Surrogate-model predictions

formula  theory  interfacial work of separation [J m-2]
R-3m LiRhO2(0001) on P63/mmc GaS(0001)  ML-estimated r2SCAN+rVV10  0.36